Machine-learning estimates, not calculations

monoclinic ZrO2 (P21/c), Cl on O's site next to interstitial Co
functional: ML-hybrid DFT (HSE06)
remark: shallow levels aren't counted
(2+/3+) triple donor level above the valence band: 2.43 eV

orthorhombic Hf1 O2 (Pca2$_1$, No. 29), V$_{Hf}$-O$_{i}$ pair
functional: surrogate hybrid DFT (HSE06)
binding energy E$_b$ for V$_{Hf}$[4-] + O$_{i}$[2-] ⇌ (V$_{Hf}$–O$_{i}$)[6-] (energy released on pairing): -0.18 eV